Estimates for ideal, clean interfaces

ML-r²SCAN+rVV10 gives the Mo2C(101) [Pbcn]/YPO4(100) [I41/amd] interface (remark: this method failed a lab check: work of separation) an interfacial work of separation of 1.32 J/m2.
ML-r²SCAN+rVV10 gives the Zr5Te6(10-10) [P-3m1]/MoO3(100) [Pnma] interface (remark: this method failed a lab check: work of separation) an interfacial work of separation of 1.61 J/m2.
ML-r²SCAN+rVV10 gives the ScNi2(100) [Fd-3m]/Co2FeGa(111) [Fm-3m] interface an interfacial work of separation of 4.66 J/m2.
ML-r²SCAN+rVV10 predicts that the ScSi(010) [Cmcm]/MgB2(10-11) [P6/mmm] interface has an interfacial work of separation of 1.98 J/m2.
ML-r²SCAN+rVV10 predicts that the ZrSi2(021) [Cmcm]/Ti2N(110) [P42/mnm] interface has an interfacial work of separation of 3.72 J/m2.
ML-r²SCAN+rVV10 gives the Zn3P2(001) [P42/nmc]/InGaN2(100) [Pmc21] [wurtzite (11-20)] interface an interfacial work of separation of 1.44 J/m2.
ML-r²SCAN+rVV10 gives the IrAs3(110) [Im-3]/Ba2BiSbO6(11-20) [R-3] interface an interfacial work of separation of 0.93 J/m2.
ML-r²SCAN+rVV10 gives the MgIn2S4(100) [Fd-3m]/NaLuS2(10-14) [R-3m] interface an interfacial work of separation of 0.48 J/m2.
ML-r²SCAN+rVV10 gives the V3S(100) [I-42m]/BaZrN2(001) [P4/nmm] interface (remark: this method failed a lab check: work of separation) an interfacial work of separation of 1.79 J/m2.
ML-r²SCAN+rVV10 predicts that an Ag(001) coating on HfSi2(111) (remark: this method has passed no lab check, and failed one on pairs that react) has an interfacial work of separation of 1.98 J/m2.
ML-r²SCAN+rVV10 gives P6/mmm Li3N(10-10) on Fm-3m Rb2S(110) an interfacial work of separation of 0.37 J/m2.
ML-r²SCAN+rVV10 predicts that the Co2FeGa(111) [Fm-3m]/NiGe(101) [Pnma] interface has an interfacial work of separation of 3.94 J/m2.